1. monoclinic Hf8Ge2N3 (C2/m, No. 12), (20-1) surface: an ML model of the study of adsorption in HSE06+D4 (starting from r2SCAN's structures) adsorption energy of S by HSE06+D4 -3.71 eV
2. Fe solute in Cu at 850 K: ML-DFT (r2SCAN) free energy of segregation to grain boundaries -0.15 eV